Surrogate-model predictions

Task: estimate the surrogate r2SCAN+rVV10 result for Fm-3m Ag(100) on Fm-3m Co2FeAl(110).
Answer: work of separation W_sep 2.76 J m-2

Task: estimate the surrogate r2SCAN+rVV10 result for tetragonal BaTiO₃(110) on a cubic ZnAl₂O₄(110) substrate.
Answer: work of separation W_sep 2.8 J m-2

Task: estimate the surrogate r2SCAN+rVV10 result for tetragonal NbP(101) on a tetragonal Cr₅B₃(112) substrate.
Answer: work of separation W_sep 4.26 J m-2

Task: estimate the surrogate r2SCAN+rVV10 result for P4/mbm Hf3Si2(100) on P6/mmm CoSn(20-21).
Answer: work of separation W_sep 3.24 J m-2

Q: What does surrogate r2SCAN+rVV10 give for I-42d ZnSnP2(100) on Pm-3m RbGeI3(100)?
A: The work of separation W_sep is 0.63 J m-2.

Q: What does surrogate r2SCAN+rVV10 give for rhombohedral Sb(01-15) on a rhombohedral KNdS₂(0001) substrate (remark: this method failed a lab check: work of separation)?
A: The work of separation W_sep is 0.32 J m-2.

Q: What does surrogate r2SCAN+rVV10 give for CrSi2-type NbGe₂(10-10) on a tetragonal Mo₅Si₃(110) substrate?
A: The work of separation W_sep is 3.44 J m-2.

Q: What does surrogate r2SCAN+rVV10 give for tetragonal NbRu(110) on a body-centered cubic V(110) substrate?
A: The work of separation W_sep is 5.53 J m-2.

Task: estimate the surrogate r2SCAN+rVV10 result for tetragonal CuAu(001) on a spinel ZnCr₂O₄(100) substrate (remark: this method failed a lab check: work of separation).
Answer: work of separation W_sep 2.29 J m-2

Q: What does surrogate r2SCAN+rVV10 give for delafossite PtCoO₂(0001) on a monoclinic TaSb₂(20-1) substrate?
A: The work of separation W_sep is 3.96 J m-2.

Task: estimate the surrogate r2SCAN+rVV10 result for cubic BaZrO₃(110) on a rhombohedral double perovskite Ba₂BiSbO₆(11-20) substrate.
Answer: work of separation W_sep 2.41 J m-2

Task: estimate the surrogate r2SCAN+rVV10 result for B2 LiTl(100) on a NaCl-type NaI(100) substrate (remark: this method failed a lab check: work of separation).
Answer: work of separation W_sep 0.35 J m-2

Task: estimate the surrogate r2SCAN+rVV10 result for Pm-3m YbPd(111) on P-3m1 BaMg2Sb2(0001) (remark: this method failed a lab check: work of separation).
Answer: work of separation W_sep 2.24 J m-2

Task: estimate the surrogate r2SCAN+rVV10 result for cubic ZrC(100) on an orthorhombic SrCO₃(101) substrate (remark: this method failed a lab check: work of separation).
Answer: work of separation W_sep 0.71 J m-2

Q: What does surrogate r2SCAN+rVV10 give for I41/amd Sn(101) on C2/m TaAs2(20-1)?
A: The work of separation W_sep is 1.42 J m-2.

Task: estimate the surrogate r2SCAN+rVV10 result for Fm-3m Cu(110) on Fddd Sc2Te3(001) (remark: this method failed a lab check: work of separation).
Answer: work of separation W_sep 1.21 J m-2

Task: estimate the surrogate r2SCAN+rVV10 result for tetragonal CoGa₃(111) on a cubic TmAu(111) substrate.
Answer: work of separation W_sep 2.73 J m-2

Q: What does surrogate r2SCAN+rVV10 give for hexagonal Co(10-11) on a tetragonal NbP(001) substrate?
A: The work of separation W_sep is 4.39 J m-2.

Task: estimate the surrogate r2SCAN+rVV10 result for hexagonal Ti(10-10) on a trigonal Sc₂C(0001) substrate.
Answer: work of separation W_sep 2.9 J m-2

Q: What does surrogate r2SCAN+rVV10 give for TaN(11-20) [P-6m2] on a hexagonal CaP(10-10) substrate (remark: this method failed a lab check: work of separation)?
A: The work of separation W_sep is 2.34 J m-2.

Q: What does surrogate r2SCAN+rVV10 give for tetragonal Mo₅Si₃(110) on a cubic MgPd(100) substrate?
A: The work of separation W_sep is 3.77 J m-2.

Task: estimate the surrogate r2SCAN+rVV10 result for hexagonal MnBi(10-10) on a tetragonal ZrS(001) substrate.
Answer: work of separation W_sep 0.44 J m-2

Q: What does surrogate r2SCAN+rVV10 give for Fdd2 Ba3P4(110) on Fm-3m Li2O(111)?
A: The work of separation W_sep is 0.32 J m-2.

Q: What does surrogate r2SCAN+rVV10 give for AlB2-type YbSi₂(11-21) on a hexagonal Ru(10-10) substrate?
A: The work of separation W_sep is 4.28 J m-2.

Task: estimate the surrogate r2SCAN+rVV10 result for Pm-3m LaAlO3(100) on Fd-3m Si(100).
Answer: work of separation W_sep 2.38 J m-2

Task: estimate the surrogate r2SCAN+rVV10 result for tetragonal CrO₂(110) on an orthorhombic FeAl₃Si₂(001) substrate.
Answer: work of separation W_sep 3.41 J m-2

Q: What does surrogate r2SCAN+rVV10 give for P-3m1 Ta2C(10-10) on Fm-3m Ag(110)?
A: The work of separation W_sep is 3.06 J m-2.

Q: What does surrogate r2SCAN+rVV10 give for cubic TmAu(100) on an oP₁₀-CrB₄(100) substrate?
A: The work of separation W_sep is 4.12 J m-2.

Task: estimate the surrogate r2SCAN+rVV10 result for cubic Mg₂Sn(110) on a tetragonal Y₂Ge₂O₇(001) substrate.
Answer: work of separation W_sep 1.06 J m-2

Task: estimate the surrogate r2SCAN+rVV10 result for orthorhombic CuSe₂(001) on a rhombohedral NaLuS₂(10-14) substrate (remark: this method failed a lab check: work of separation).
Answer: work of separation W_sep 0.46 J m-2

Task: estimate the surrogate r2SCAN+rVV10 result for the AgMg(110)/W₅Si₃(101) interface (remark: this method has passed no lab check, and failed one on pairs that react).
Answer: work of separation W_sep 2.51 J m-2

Task: estimate the surrogate r2SCAN+rVV10 result for B1 HoS(100) on a B2 PrHg(111) substrate.
Answer: work of separation W_sep 1.25 J m-2